Machine-learning estimates, not calculations

{"formula": "C40 niobium digermanide (0001) on a hexagonal cadmium selenide (0001)B substrate", "xc": "estimated r2SCAN+rVV10", "remark": "this method failed a lab check: work of separation", "ideal work of separation [J m⁻²]": 1.17}
{"formula": "β-Ta2N(0001) on a rhombohedral NaRhO2(0001) substrate", "xc": "estimated r2SCAN+rVV10", "remark": "this method failed a lab check: work of separation", "ideal work of separation [J m⁻²]": 1.2}
{"formula": "P6/mmm NdGa2(0001) on P4/mmm MnPt(110)", "xc": "estimated r2SCAN+rVV10", "ideal work of separation [J m⁻²]": 3.06}
{"formula": "trigonal Co2AlSi2(0001) on a hexagonal lanthanum bromide (10-10) substrate", "xc": "estimated r2SCAN+rVV10", "remark": "this method failed a lab check: work of separation", "ideal work of separation [J m⁻²]": 0.26}
{"formula": "fcc copper(100) on an antiperovskite Ti3AlN(110) substrate", "xc": "estimated r2SCAN+rVV10", "ideal work of separation [J m⁻²]": 3.7}
{"formula": "orthorhombic barium zinc fluoride (010) on a monoclinic SrBi2O4(100) substrate", "xc": "estimated r2SCAN+rVV10", "ideal work of separation [J m⁻²]": 0.45}
{"formula": "tetragonal dihafnium silicide (001) on a hexagonal Nb4AlC3(0001) substrate", "xc": "estimated r2SCAN+rVV10", "ideal work of separation [J m⁻²]": 4.08}
{"formula": "B2 TiRe(110) on a tetragonal niobium phosphide (101) substrate", "xc": "estimated r2SCAN+rVV10", "ideal work of separation [J m⁻²]": 4.88}